- amorphous Ir57Sr43 oxide: ML-r2SCAN+rVV10 (remark: a learned potential made the glass) elastic modulus 59 GPa
- a-Se45Te38Hf17: ML-r2SCAN+rVV10 (remark: a learned potential made the glass) elastic modulus 24.0 GPa
- a-Hf0.72Al0.28O0.74N0.74: ML-r2SCAN+rVV10 (remark: a learned potential made the glass) elastic modulus 168 GPa
- amorphous TiO2-doped ZrO2 (6 mol% TiO2): ML-r2SCAN+rVV10 (remark: a learned potential made the glass) elastic modulus 140 GPa
- amorphous Fe66Si15Zr11Cu8 alloy: ML-r2SCAN (remark: a learned potential made the glass; the modulus is about 15% above a fully relaxed glass's) elastic modulus 135 GPa
- a-ZnO-SnO2-In2O3-Ga2O3 (molar ratio 55.4:31.6:6.8:6.2): ML-r2SCAN+rVV10 (remark: a learned potential made the glass) elastic modulus 110 GPa
- a-S37Ge36Te23As4: ML-r2SCAN+rVV10 (remark: a learned potential made the glass) elastic modulus 22.7 GPa
- amorphous Ta46Mo44B10 alloy: ML-r2SCAN (remark: a learned potential made the glass; the modulus is about 15% above a fully relaxed glass's) elastic modulus 170 GPa